Within ML-r2SCAN meta-GGA, a neutral O vacancy in GaV₃O₉ (space group C2/c, #15) (O-rich) is found to have a formation energy of 3.61 eV.
Within ML-r²SCAN+rVV10, C₄H₄ClCuN₂Te (space group P3, #143) is found to have a mean electron effective mass of 3.6 electron masses.